Surrogate-model predictions

Formula  Functional  Remark  Result
film of R-3c gallium oxide (10-11) on R-3 barium hexafluorostannate (01-12)  surrogate r2SCAN+rVV10  -  ideal work of separation (W_sep) 1.02 J m-2
P63/mmc Tl(10-10) on Cmc21 Gd3GaO6(110)  surrogate r2SCAN+rVV10  this method failed a lab check: work of separation  ideal work of separation (W_sep) 0.58 J m-2
P-31c Ti3O(10-11) on P-3m1 MgBe2N2(0001)  surrogate r2SCAN+rVV10  this method failed a lab check: work of separation  ideal work of separation (W_sep) 1.91 J m-2
sodium(110)/potassium tantalate (110) interface  surrogate r2SCAN+rVV10  this method failed a lab check: a work of adhesion's change between two substrates  separation work 0.81 J m-2